Output of a DFT surrogate for possibly hypothetical materials.

Q: What does ML-DFT-HSE06 give for Li₆MgBr₈ (Fm-3m)?
A: The high-frequency dielectric constant ε∞ is 3.17.

Q: What does ML-DFT-r2SCAN give for SnSiO₂F₄ (P-1)?
A: The high-frequency dielectric constant ε∞ (r2SCAN) is 2.47.

Task: estimate the ML-DFT-r2SCAN result for Cs2S2O8 (P21/c).
Answer: high-frequency dielectric constant ε∞ 2.29

Q: What does ML-r2SCANh give for K₅Lu₅Ge₅Te₆Se₉ (P-1)?
A: The high-frequency dielectric constant ε∞ is 6.95.

Q: What does ML-DFT-r2SCAN give for LiCaBr5 (Pnma)?
A: The high-frequency dielectric constant ε∞ is 4.09.

Task: estimate the ML-r2SCAN and HSE06 result for AgCrSe₂ (silver chromium diselenide) (R3m).
Answer: high-frequency dielectric constant ε∞ 10.3

Q: What does ML-DFT-HSE06 give for ZnHgTeSe (P-1)?
A: The high-frequency dielectric constant ε∞ is 8.4.

Task: estimate the ML-r2SCAN and r2SCAN+rVV10 result for AlAsSe3 (R-3).
Answer: high-frequency dielectric constant ε∞ 7.76

Task: estimate the ML-DFT-r2SCAN result for Lu₃BH₁₂O₁₂ (P6₃/m).
Answer: high-frequency dielectric constant ε∞ 2.78

Q: What does ML-DFT-HSE06 give for β-NaFeO2-type lithium gallium selenide?
A: The high-frequency dielectric constant ε∞ is 5.12.

Q: What does ML-DFT-HSE06 give for Li₃MoO₃N (P-1)?
A: The high-frequency dielectric constant ε∞ is 3.24.

Q: What does ML-DFT-HSE06 give for HfNb₄O₈ (Cmce)?
A: The high-frequency dielectric constant ε∞ is 7.39.